Surrogate-model predictions

Q: What does ML-predicted r2SCAN+rVV10 give for rhombohedral CuInO2(01-12) on top of rhombohedral BaTiF6(11-20)?
A: The work of separation is 0.73 J/m2.

Task: estimate the ML-predicted r2SCAN+rVV10 result for δ-Ni2Si(001) on top of tetragonal Hf3Ge2(100).
Answer: work of separation 4.28 J/m2

Q: What does ML-predicted r2SCAN+rVV10 give for bcc Cr(100) on top of cubic KMgF3(100) (remark: this method failed a lab check: work of separation)?
A: The work of separation is 0.51 J/m2.

Q: What does ML-predicted r2SCAN+rVV10 give for cubic InSb(100) on top of hexagonal LaBr3(11-20)?
A: The work of separation is 0.23 J/m2.